Machine-learning estimates for real and hypothetical materials:

At the ML-r2SCAN level, the (131) surface of LiEuYSe3 (C2/m) shows an electron work function of 3.11 eV.